Surrogate-model predictions

{"compound": "α-Al2O3", "space_group": "R-3c", "system": "Sn_Al–La_Al complex", "method": "ML-predicted hybrid DFT (HSE06)", "binding energy of the complex (neutral pair from neutral constituents, > 0 is attractive) [eV]": 0.18}
{"compound": "A-type La2O3", "system": "Li_i–Sr_La complex", "method": "ML-hybrid DFT (HSE06)", "binding energy of the complex ((Sr_La-Li_i) (q = 0) formed from Sr_La (q = -1) + Li_i (q = +1), > 0 is attractive) [eV]": 0.26}
{"compound": "zinc blende Si0.5Ge0.5", "space_group": "F-43m", "system": "Cu_i–B_Ge complex, ordered arrangement of the alloy atoms", "method": "estimated hybrid DFT (HSE06)", "binding energy of the complex (neutral pair from neutral constituents, > 0 is attractive) [eV]": 1.56}
{"compound": "hexagonal GaN", "system": "Sc_Ga–Cu_Ga complex", "method": "ML-hybrid DFT (HSE06)", "remark": "shallow levels aren't counted", "Ec − ε(-/2-) [eV]": 1.47}
{"compound": "ZB GaAs", "system": "W_Ga–Te_As complex", "method": "ML-predicted hybrid DFT (HSE06)", "binding energy of the complex ((Te_As-W_Ga) (q = +1) formed from Te_As (q = +1) + W_Ga (q = 0), > 0 is attractive) [eV]": 0.31}
{"compound": "diamond cubic Si", "space_group": "Fd-3m", "system": "Be on Si's site next to a vacancy of Si", "method": "ML-predicted hybrid DFT (HSE06)", "remark": "shallow levels aren't counted", "ε(-/2-) − Ev [eV]": 0.87}
{"compound": "ZB InP", "system": "Sc_In–Cd_In complex", "method": "ML-predicted hybrid DFT (HSE06)", "binding energy of the complex (neutral pair from neutral constituents, > 0 is attractive) [eV]": 0.01}
{"compound": "monoclinic HfO2", "system": "Co_i–V_O complex", "method": "estimated hybrid DFT (HSE06)", "binding energy of the complex ((V_O-Co_i) (q = -3) formed from V_O (q = -2) + Co_i (q = -1), > 0 is attractive) [eV]": 1.25}
{"compound": "SiC", "space_group": "P63mc", "system": "Ta migration by the interstitial mechanism, 4H, charge +2", "method": "ML-DFT (r2SCAN)", "migration barrier [eV]": 2.15}
{"compound": "monoclinic ZrO2", "space_group": "P21/c", "system": "Sn_Zr–Sn_Zr complex", "method": "ML-estimated hybrid DFT (HSE06)", "remark": "shallow levels aren't counted", "ε(0/2-) − Ev [eV]": 4.15}
{"compound": "diamond-cubic Ge", "space_group": "Fd-3m", "system": "Li_i–Bi_Ge complex", "method": "ML-estimated hybrid DFT (HSE06)", "binding energy of the complex ((Bi_Ge-Li_i) (q = 0) formed from Bi_Ge (q = +1) + Li_i (q = +1) + 2 e⁻, > 0 is attractive) [eV]": 0.06}
{"compound": "GaSb", "space_group": "F-43m", "system": "vacancy-assisted diffusion of substitutional Zr on Ga sites, zinc-blende, q = -1", "method": "surrogate DFT (r2SCAN)", "migration barrier [eV]": 1.87}
{"compound": "BN", "space_group": "F-43m", "system": "Ru migration by the interstitial mechanism, zinc-blende, charge +2", "method": "ML-estimated DFT (r2SCAN)", "migration barrier [eV]": 2.85}
{"compound": "alpha-SnO", "space_group": "P4/nmm", "system": "W on Sn's site next to Zr on Sn's site", "method": "surrogate hybrid DFT (HSE06)", "binding energy of the complex (neutral pair from neutral constituents, > 0 is attractive) [eV]": 0.08}
{"compound": "cubic BAs", "space_group": "F-43m", "system": "vacancy of B next to interstitial Ni", "method": "ML-estimated hybrid DFT (HSE06)", "binding energy of the complex (Fermi energy at the valence band edge, > 0 is attractive) [eV]": 1.2}
{"compound": "alpha-quartz SiO2", "system": "Sc_Si–Al_Si complex", "method": "ML-hybrid DFT (HSE06)", "binding energy of the complex ((Al_Si-Sc_Si) (q = +1) formed from Al_Si (q = 0) + Sc_Si (q = +1), > 0 is attractive) [eV]": 0.95}